Output of a DFT surrogate for real and hypothetical materials:

Crystal & Symmetry & Functional & Remark & Result \\
\hline
Ti4Be3Se6O21 & Pm & ML-r²SCAN+U & - & effective mass of electrons 7.9 m0 \\
film of AlP(110) (F4̄3m) on WS₂(0001) (P6₃/mmc) & - & ML-r²SCAN+rVV10 & this method failed a lab check & work of separation per unit area 0.24 J/m2 \\